Estimates for ideal, clean interfaces

At the ML-estimated r2SCAN+rVV10 level, a Hf(10-10) [P63/mmc]/Co2Al9(011) [P21/c] stack shows a work of separation of 3.77 J/m². At the ML-estimated r2SCAN+rVV10 level, a Nb5Se4(100) [I4/m]/SrCO3(101) [Pnma] stack (remark: this method failed a lab check: work of separation) shows a work of separation of 0.17 J/m². According to ML-estimated r2SCAN+rVV10, Pm-3m LaPb3(110) on P-3m1 PdTe2(0001) has a work of separation of 1.27 J/m². At the ML-estimated r2SCAN+rVV10 level, a Cu2WS4(001) [I-42m]/ZnS(100) [F-43m] stack shows a work of separation of 0.42 J/m². According to ML-estimated r2SCAN+rVV10, a SmRh(100) [Pm-3m]/SrZn2P2(0001) [P-3m1] stack (remark: this method failed a lab check: work of separation) has a work of separation of 2.57 J/m². According to ML-estimated r2SCAN+rVV10, Pm-3m Ti3AlC(100) on P63/mmc Zr(0001) has a work of separation of 3.86 J/m². At the ML-estimated r2SCAN+rVV10 level, a TiAl3(101) [I4/mmm]/Pd2Si(11-21) [P-62m] stack shows a work of separation of 3.64 J/m². At the ML-estimated r2SCAN+rVV10 level, a WC(10-10) [P-6m2]/ZrO2(100) [P42/nmc] stack (remark: this method failed a lab check: work of separation) shows a work of separation of 1.35 J/m².